## monolayer MoSe2 on Ti(11-20)
ML-r2SCAN+rVV10 results
unrelaxed work of adhesion: 3.27 J m⁻²